According to ML-r²SCAN, the HfNiB2(001) surface (space group Pnma, #62) has a work function of 4.54 eV.
According to ML-r²SCAN, the Hf5Fe4CuPd4(001) surface (space group P-4m2, #115) has a work function of 4.34 eV.